# Properties predicted by machine learning

Within ML-HSE06+SOC, the junction between CdS0.3125Te0.6875 and In0.0625Ga0.9375P0.6875Sb0.3125, coherently strained to (001)-oriented In0.6875Ga0.3125As (remark: this method failed a lab check) is found to have a VBM of CdS0.3125Te0.6875 relative to In0.0625Ga0.9375P0.6875Sb0.3125 of -0.36 eV.
the junction between GaN and In0.375Ga0.625N, coherently strained to (10−10)-oriented GaN was studied in ML-HSE06+SOC (remark: this method failed a lab check), where its VBM of GaN relative to In0.375Ga0.625N equals -0.35 eV.
Within ML-HSE06+SOC, the junction between In0.25Al0.625Ga0.125Sb and Hg0.5625Zn0.125Mg0.3125S0.875Se0.125, coherently strained to (001)-oriented GaAs (remark: this method failed a lab check) is found to have a VBM of In0.25Al0.625Ga0.125Sb relative to Hg0.5625Zn0.125Mg0.3125S0.875Se0.125 of 1.86 eV.
Within ML-HSE06+SOC, In0.625Ga0.375As/GaP0.25Sb0.75 on In0.1875Al0.8125P(001) (remark: this method failed a lab check) is found to have a VBM of In0.625Ga0.375As relative to GaP0.25Sb0.75 of -0.62 eV.
the junction between In0.75Al0.25As and In0.4375Al0.5625As, coherently strained to (001)-oriented In0.625Al0.375P was studied in ML-HSE06+SOC (remark: this method failed a lab check), where its VBM of In0.75Al0.25As relative to In0.4375Al0.5625As equals 0.28 eV.
the junction between In0.125Al0.875As0.5P0.5 and In0.125Ga0.875As0.4375P0.5625, coherently strained to (001)-oriented GaAs was studied in ML-HSE06+SOC (remark: this method failed a lab check), where its VBM of In0.125Al0.875As0.5P0.5 relative to In0.125Ga0.875As0.4375P0.5625 equals -0.48 eV.
GaAs0.1875P0.8125/ZnS0.375Se0.625 on ZnS0.1875Se0.8125(001) was studied in ML-HSE06+SOC (remark: this method failed a lab check), where its VBM of GaAs0.1875P0.8125 relative to ZnS0.375Se0.625 equals 0.78 eV.
the junction between Al0.3125Ga0.6875Sb and In0.4375Ga0.5625As0.75Sb0.25, coherently strained to (110)-oriented InP was studied in ML-HSE06+SOC (remark: this method failed a lab check), where its VBM of Al0.3125Ga0.6875Sb relative to In0.4375Ga0.5625As0.75Sb0.25 equals 0.45 eV.
Within ML-HSE06+SOC, the junction between InP0.4375Sb0.5625 and In0.6875Al0.3125Sb, coherently strained to (001)-oriented In0.6875Al0.3125Sb (remark: this method failed a lab check) is found to have a VBM of InP0.4375Sb0.5625 relative to In0.6875Al0.3125Sb of -0.05 eV.
the junction between In0.0625Ga0.9375N and Al0.625Ga0.375N, coherently strained to (0001)-oriented In0.125Ga0.875N was studied in ML-HSE06+SOC (remark: this method failed a lab check), where its VBM of In0.0625Ga0.9375N relative to Al0.625Ga0.375N equals 0.30 eV.
Within ML-HSE06+SOC, AlSb/Al0.5625Ga0.4375Sb on Al0.8125Ga0.1875Sb(001) (remark: this method failed a lab check) is found to have a VBM of AlSb relative to Al0.5625Ga0.4375Sb of -0.21 eV.
Within ML-HSE06+SOC, the junction between GaAs and In0.875Ga0.125As0.3125P0.6875, coherently strained to (001)-oriented AlSb (remark: this method failed a lab check) is found to have a VBM of GaAs relative to In0.875Ga0.125As0.3125P0.6875 of 0.41 eV.